In0.5625Al0.4375As0.3125P0.6875/Al0.875Ga0.125As0.1875Sb0.8125 heterostructure, pseudomorphic on InP(001); ML-HSE06 + spin-orbit coupling (remark: this method failed a lab check); hole barrier from the first layer into the second: -0.8 eV
Co2RbS3 (R-3m, no. 166), substitutional nitrogen on the sulfur site (NS); ML-r2SCAN with HSE06 band edges (remark: further charges may be stable); transition level above valence band (0/-1): 1.4 eV